## AlMnMoPtSi3 in P1, No. 1
ML-r²SCAN results
states at Fermi level: 0.189 per eV per atom

## Cr2CuO7 in P21, No. 4
ML-HSE06 results
birefringence: 0.196

## CuNi9Ta2 in P4/mmm, No. 123
ML-r²SCAN results
cohesive energy: 5.31 eV/atom

## Y21Al3Sb2TeS12 in Cmmm
ML-r2SCAN+rVV10 results
cohesive energy: 5.52 eV/atom

## C2H5N9O in P21/c, at 300 K
ML-r²SCAN results
tunnelling percent of conductivity: 19.2

## ZrNaAs in Pnma
ML-r²SCAN results
absorption of a small sphere in water (400 to 700 nm): 16.0 μm²/μm³

## Bi2O6Te in Pc, No. 7, T = 300 K
ML-r²SCAN results
frequency below which heat is carried (50%): 40.5 cm-1

## Ni5Pd in P4/mmm, No. 123
ML-r²SCAN results
interband ε2 (1 eV): 33.7